Estimated by a model fitted to DFT

Task: estimate the surrogate HSE06 result for the 1NN complex of substitutional Re on the Hf site with Na on the Hf sublattice in monoclinic HfO2 (remark: shallow levels aren't counted).
Answer: transition level above valence band (0/-1) 2.66 eV